Surrogate-model predictions

estimated r²SCAN+rVV10 gives Fm-3m Au(110) on Fm-3m MgO(100) (remark: this method failed a lab check: work of separation) a work of separation of 0.81 J/m².

estimated r²SCAN+rVV10 predicts that Pnma Fe3C(110) on I4/mcm CoSn2(110) has a work of separation of 2.85 J/m².

estimated r²SCAN+rVV10 gives R-3m As(0001) on P63/mmc TaS2(0001) a work of separation of 0.41 J/m².

estimated r²SCAN+rVV10 gives the tetragonal Hf3Te2(001)/tetragonal LaOBr(001) interface (remark: this method failed a lab check: work of separation) a work of separation of 0.23 J/m².

estimated r²SCAN+rVV10 gives Pbca HfO2(010) on I4/mmm Bi2O2Se(103) a work of separation of 1.43 J/m².

estimated r²SCAN+rVV10 predicts that the tetragonal BaO2(001)/orthorhombic InPO4(011) interface has a work of separation of 0.63 J/m².

estimated r²SCAN+rVV10 gives P63/mmc ZrNi3(10-10) on P4/nmm WO3(001) (remark: this method failed a lab check: work of separation) a work of separation of 2.04 J/m².

estimated r²SCAN+rVV10 predicts that C2/c Ta6S(001) on P-31c Ti3O(0001) has a work of separation of 4.51 J/m².

estimated r²SCAN+rVV10 gives the hexagonal InN(0001)B/rhombohedral KSmS2(0001) interface a work of separation of 0.78 J/m².

estimated r²SCAN+rVV10 predicts that the hexagonal La10Si8O3(10-10)/cubic SrMnO3(111) interface (remark: this method failed a lab check: work of separation) has a work of separation of 2.78 J/m².

estimated r²SCAN+rVV10 gives a Fe(110) coating on rock salt-type VN(110) (remark: this method has passed no lab check, and failed one on pairs that react) a work of separation of 4.24 J/m².

estimated r²SCAN+rVV10 predicts that the orthorhombic V3B4(001)/orthorhombic SrSi6N8(100) interface (remark: this method failed a lab check: work of separation) has a work of separation of 2.9 J/m².